Surrogate-model predictions

Compound  System  Functional  Remark  Result
GaAs  $\mathrm{N_{i}}$-$\mathrm{Te_{As}}$  ML-estimated hybrid DFT (HSE06)  shallow levels aren't counted  transition level ε(0/+1) measured from the VBM 0.18 eV
alpha-Al$_2$O$_3$  $\mathrm{Ni_{i}}$-$\mathrm{Be_{Al}}$  ML-predicted hybrid DFT (HSE06)  -  association energy ($\mathrm{Be_{Al}}^{-1}$ + $\mathrm{Ni_{i}}^{0}$ ⇌ ($\mathrm{Be_{Al}}$–$\mathrm{Ni_{i}}$)$^{-1}$, positive = bound) 0.57 eV